La₂RuTi₂ (space group P-3c1) / ML-r2SCAN / ħω_p: 2.76 eV
Rb₂Ti₈V₃SnO₁₀ (space group Pmm2) / ML-r2SCAN, from the Fermi surface / mean plasma energy ħω_p: 2.06 eV
CaAu₅As₂ (space group Immm) / ML-r2SCAN / ħω_p: 4.15 eV
Ca₂HfTh₄MgP₇ (space group C222) / ML-r2SCAN / ħω_p: 3.15 eV